Surrogate-model predictions

Calculations on ruthenium(0001) in contact with Al-terminated Nb2AlC(0001) with ML-predicted r2SCAN+rVV10 (remark: this method has passed no lab check, and failed one on pairs that react) yield a W_sep of 4.79 J m⁻².
Calculations on Pnma PtSi(101) on P21/c LaVO4(010) with ML-predicted r2SCAN+rVV10 (remark: this method failed a lab check: work of separation) yield a W_sep of 0.72 J m⁻².
Calculations on the cubic actinium dihydride (110)/cubic rhodium silicide (110) interface with ML-predicted r2SCAN+rVV10 yield a W_sep of 1.76 J m⁻².
Calculations on the face-centered cubic palladium(100)/hexagonal ruthenium(10-11) interface with ML-predicted r2SCAN+rVV10 yield a W_sep of 4.71 J m⁻².
Calculations on the rhombohedral RbSmSe2(10-14)/cubic Li2AgSb(110) interface with ML-predicted r2SCAN+rVV10 yield a W_sep of 0.59 J m⁻².
Calculations on P63/mmc Zr(10-10) on R-3m Bi(01-12) with ML-predicted r2SCAN+rVV10 yield a W_sep of 2.5 J m⁻².
Calculations on the tetragonal CuAu(101)/cubic sodium chloride (100) interface with ML-predicted r2SCAN+rVV10 (remark: this method failed a lab check: work of separation) yield a W_sep of 0.4 J m⁻².
Calculations on the silica(110) (I-42d)/tetragonal tellurium dioxide (110) interface with ML-predicted r2SCAN+rVV10 yield a W_sep of 1.43 J m⁻².
Calculations on the orthorhombic scandium monogermanide (001)/trigonal zirconium diselenide (0001) interface with ML-predicted r2SCAN+rVV10 (remark: this method failed a lab check: work of separation) yield a W_sep of 0.79 J m⁻².
With ML-predicted r2SCAN+rVV10, we obtain for Fd-3m HfW2(110) on Pnnm In4Te3(010) (remark: this method failed a lab check: work of separation) a W_sep of 2.12 J m⁻².
Calculations on silver(001) in contact with B-terminated ditantalum boride (001) with ML-predicted r2SCAN+rVV10 (remark: this method has passed no lab check, and failed one on pairs that react) yield a W_sep of 2.72 J m⁻².
With ML-predicted r2SCAN+rVV10, we obtain for the hexagonal niobium diboride (0001)/orthorhombic trinickel boride (010) interface a W_sep of 5.58 J m⁻².
Calculations on the cubic holmium monotelluride (100)/trigonal Sm2O2Se(01-11) interface with ML-predicted r2SCAN+rVV10 (remark: this method failed a lab check: work of separation) yield a W_sep of 0.86 J m⁻².
Calculations on the tetragonal titanium trialuminide (112)/hexagonal tungsten carbide (11-20) interface with ML-predicted r2SCAN+rVV10 yield a W_sep of 4.38 J m⁻².
Calculations on Cmcm HfSi2(010) on Fm-3m GeTe(100) with ML-predicted r2SCAN+rVV10 (remark: this method failed a lab check: work of separation) yield a W_sep of 1.89 J m⁻².
With ML-predicted r2SCAN+rVV10, we obtain for the 3C-Ag(111)/tetragonal thallium indium ditelluride (110) interface (remark: this method failed a lab check: work of separation) a W_sep of 1.05 J m⁻².
Calculations on the cubic ZrRu(111)/cubic tantalum nitride (100) interface with ML-predicted r2SCAN+rVV10 yield a W_sep of 3.37 J m⁻².
Calculations on the cubic FeCo(110)/orthorhombic tin sesquisulfide (001) interface with ML-predicted r2SCAN+rVV10 (remark: this method failed a lab check: work of separation) yield a W_sep of 1.7 J m⁻².
With ML-predicted r2SCAN+rVV10, we obtain for Fm-3m Co2FeAl(111) on P63/mcm Hf5Ge3(0001) a W_sep of 4.32 J m⁻².
Calculations on I41/amd Mg2NF(001) on F-43m CuI(110) with ML-predicted r2SCAN+rVV10 yield a W_sep of 0.47 J m⁻².
With ML-predicted r2SCAN+rVV10, we obtain for the tetragonal iron platinum (101)/cubic aluminum phosphide (100) interface (remark: this method failed a lab check: work of separation) a W_sep of 2.12 J m⁻².
Calculations on the hexagonal chromium aluminum carbide (10-10)/B32 LiGa(100) interface with ML-predicted r2SCAN+rVV10 yield a W_sep of 2.05 J m⁻².
With ML-predicted r2SCAN+rVV10, we obtain for the cubic MgPd(100)/hexagonal lanthanum(0001) interface a W_sep of 3.14 J m⁻².
With ML-predicted r2SCAN+rVV10, we obtain for the tetragonal molybdenum disilicide (001)/ferroelectric orthorhombic hafnium oxide (100) interface (remark: this method failed a lab check: work of separation) a W_sep of 1.61 J m⁻².